Calculated results with some random noise added

hafnium oxide (space group Pca2_1, orthorhombic), Sc_Hf-Si_Hf pair by approximate hybrid DFT (HSE06) => ε(-/2-) − Ev 4.5 eV